Output of a DFT surrogate for materials that may not exist.

- BaAl2TiO6 (space group C2/c, no. 15): ML-DFT (r2SCAN) VB1–VB2 splitting 0.026 eV
- CuAl5S8 (space group C2, no. 5): ML-r2SCAN+rVV10 and r2SCAN maximum e31,f 0.143 C/m2